- V₈O (vanadium oxide) in P4₂/mnm: ML-r²SCAN shear modulus of elasticity 73 GPa